At the ML-r2SCAN level, GaMg14Sn in No. 123 shows a modulus of elasticity in shear of 21 GPa.
At the ML-PBEsol level, NbO12Ta11 in No. 155 shows a modulus of elasticity in shear of 164 GPa.
According to ML-r²SCAN+rVV10, BaCaZn4Se6 in Cc has a modulus of elasticity in shear of 21 GPa.
At the ML-r2SCAN level, CaBiO4·H2O in No. 61 shows a modulus of elasticity in shear of 33 GPa.
At the ML-r2SCAN level, BaFeIrSi2 in No. 119 shows a modulus of elasticity in shear of 47 GPa.
At the ML-r2SCAN level, C8Nb3Sc6 in No. 1 shows a modulus of elasticity in shear of 130 GPa.
At the ML-r2SCAN level, TiVNiRu4Rh2 in Fm-3m shows a modulus of elasticity in shear of 130 GPa.
According to ML-PBEsol, Co15La2Ni2 in No. 166 has a modulus of elasticity in shear of 57 GPa.
At the ML-r²SCAN+U level, Ba3CrO9Ta2 in No. 6 shows a modulus of elasticity in shear of 81 GPa.
According to ML-r2SCAN, CuIrSi in No. 216 has a modulus of elasticity in shear of 39 GPa.
At the ML-r2SCAN level, CoFeTe14Y8 in No. 164 shows a modulus of elasticity in shear of 20 GPa.
At the ML-r2SCAN level, Al2Mo2O11Ra3 in No. 225 shows a modulus of elasticity in shear of 104 GPa.
At the ML-r2SCAN level, Ba2MnO6Sn in No. 12 shows a modulus of elasticity in shear of 74 GPa.
According to ML-r2SCAN, BiCs5Ir2Ni2O9 in No. 99 has a modulus of elasticity in shear of 17 GPa.
At the ML-r2SCAN level, Hf4Zr3 in P63/m shows a modulus of elasticity in shear of 51 GPa.
At the ML-r2SCAN level, Li5Ba6Cu5BeGe4Si2S24 in P1 shows a modulus of elasticity in shear of 25 GPa.